| Formula | Space group | Case | Theory | Remark | Result |
|---|---|---|---|---|---|
| Al1 As2 Na3 | Ibam | Na$_\text{i}$ migration, ion charge: 3, path: the easiest | ML-HSE06 on a learned potential's paths | - | migration barrier 0.20 eV |
| Fe11 Ni1 Si6 Tm1 | P3m1 | (01$\bar{1}$2) facet | ML-r2SCAN | - | work function φ 4.38 eV |
| N1 Ni1 O5 W1 | Pm | - | ML-r²SCAN+U | - | CBM effective mass 4.9 m_e |
| amorphous Co60N40 at 2.550 g/cm³ | - | - | ML-r²SCAN+rVV10 | a learned potential made the glass | energy of formation 0.23 eV per atom |
| Nb(110)/B-type pentoxide-type Ta$_2$O$_5$(100) | - | - | ML-r²SCAN+rVV10 with HSE06 band edges | - | electron injection barrier 0.85 eV |
| In2 O5 Te1 | P2$_1$/c | Te–O antisite pair, charge: 0 | ML-r2SCAN | - | energy required to interchange two atoms on nearby lattice sites 5.54 eV |
| film of t-HfO$_2$(101) on anosovite-type Ta$_3$N$_5$(110) | - | - | ML-r²SCAN+rVV10 with HSE06 band edges | - | valence band discontinuity ΔE$_v$ (positive if higher in HfO$_2$) -1.99 eV |
| KTa0.5Nb0.5O3/SrZrO3 on Ba0.5Sr0.5ZrO3(001) | - | - | an ML model of a dielectric-dependent hybrid with spin–orbit coupling | this method failed a lab check | conduction band discontinuity ΔE$_c$ (positive if higher in SrZrO$_3$) 2.21 eV |
| Ba1 Cd1 Mg1 Sb2 | P1 | - | ML-r²SCANh | - | predicted E$_{gap}$ 1.14 eV |
| hexagonal TaB$_2$(0001)/orthorhombic Ni$_2$Si(001) | - | - | ML-r²SCAN+rVV10 | this method failed a lab check | work of separation 4.92 J m-2 |
| Ti$_{0.7}$Hf$_{0.24}$Ta$_{0.06}$ amorphous alloy | - | - | ML-r2SCAN | a learned potential made the glass; the modulus is about 15% above a fully relaxed glass's | E-modulus 84 GPa |
| a-Ge$_{0.28}$Sb$_{0.04}$Te$_{0.23}$Se$_{0.45}$ | - | - | ML-r²SCAN+rVV10 | a learned potential made the glass | E-modulus 17.8 GPa |
| a-Si$_{0.57}$La$_{0.19}$Sc$_{0.14}$Y$_{0.1}$O$_{1.785}$ | - | - | ML-r2SCAN | a learned potential made the glass | predicted energy gap including band tails 4.52 eV |
| a-Al$_{0.61}$Si$_{0.19}$Y$_{0.11}$La$_{0.09}$O$_{1.595}$ | - | - | ML-r2SCAN | a learned potential made the glass | dielectric constant κ (static) 10.0 |
| film of cubic BP(110) on rhombohedral Cs$_2$O(0001) | - | - | ML-r²SCAN+rVV10 with HSE06 band edges | - | valence band discontinuity ΔE$_v$ (positive if higher in BP) -0.56 eV |
| Cd2 Cs4 F15 Hg3 Na1 | Cm | - | ML-r2SCAN | - | shear modulus G 16.1 GPa |
| melt-quenched amorphous 98SiO2–2La2O3 (mol%) | - | - | ML-r²SCAN+rVV10 | a learned potential made the glass | energy of formation -3.01 eV per atom |
| B4 Ni1 Y1 | Pbam | - | ML-r2SCAN | - | formation energy -0.57 eV per atom |
| B6 Nb2 Y1 | P6/mmm | (11$\bar{2}$6) facet | ML-PBEsol | - | work function φ 3.81 eV |
| Te1 Y2 Zn2 | Cmmm | - | ML-r2SCAN | - | plasma energy 3.60 eV |
| Li(110)/Sn-ended orthorhombic perovskite-type SrSnO$_3$(010) | - | - | ML-r²SCAN+rVV10 with HSE06 band edges | - | electron injection barrier -0.17 eV |
| Bi5 Br4 I4 O8 Y3 | Cmm2 | - | ML-r2SCAN | - | clamped-ion permittivity ε$_∞$ computed with the r2SCAN functional 5.37 |
| MgBO2F | Pbca | - | ML-r2SCAN | - | shear modulus G 62 GPa |
| hexagonal LaCu$_2$(10$\bar{1}$0)/orthorhombic FeP$_2$(010) Schottky contact | - | - | ML-r²SCAN+rVV10 with HSE06 band edges | this method failed a lab check | electron injection barrier 0.36 eV |
| Pd(001)/Ca-ended orthorhombic perovskite-type CaTiO$_3$(010) | - | - | ML-r²SCAN+rVV10 with HSE06 band edges | - | electron injection barrier 1.63 eV |
| tetragonal Ga$_2$AsP(100) [zincblende (110)]/monoclinic CuAl(001), lattice match 2 | - | - | ML-r²SCAN+rVV10 | this method failed a lab check | work of separation 1.73 J m-2 |
| bcc Cs(111)/rhombohedral BaSiF$_6$(10$\bar{1}$0) | - | - | ML-r²SCAN+rVV10 | this method failed a lab check | work of separation 0.27 J m-2 |
| As4P2S3O6 | P21/m | - | ML-r²SCAN+rVV10 | - | CBM effective mass 1.33 m_e |
| AuAl$_2$(111)/single-layer PdSe$_2$ junction | - | - | ML-r²SCAN+rVV10 with HSE06 band edges | this method failed a lab check | electron injection barrier 0.93 eV |
| C$_{13}$H$_{17}$BrClTaO$_2$ | P2$_1$ | - | ML-HSE06 | - | predicted E$_{gap}$ 3.96 eV |
| cubic CoSi$_2$(110)/tetragonal SrTiN$_2$(001) Schottky contact | - | - | ML-r²SCAN+rVV10 with HSE06 band edges | this method failed a lab check | electron injection barrier 1.18 eV |
| La1 Mg1 Na1 O6 Te1 | P2$_1$ | O vacancy diffusion, ion charge: -2, path: the easiest | ML-r²SCAN on a learned potential's paths | - | migration barrier 0.75 eV |